Machine-learning estimates, not calculations

Within ML-predicted r2SCAN meta-GGA, H migration by the interstitial mechanism in GeO2 (P3121) (α-quartz, charge -1) is found to have a migration barrier of 0.6 eV. Within ML-predicted r2SCAN meta-GGA, interstitial scandium (Sc_i) diffusion in zinc-blende GaSb (q = +1) is found to have a migration barrier of 1.18 eV. Pd migration by the vacancy mechanism in C (Fd-3m) (diamond-cubic, on C's site, paired with a vacancy of C, charge +2) was studied in estimated r2SCAN meta-GGA, where its migration barrier equals 8.57 eV. Interstitial arsenic (As_i) diffusion in rhombohedral YOF (q = -1) was studied in ML-predicted HSE06 hybrid DFT, where its migration barrier equals 1.17 eV.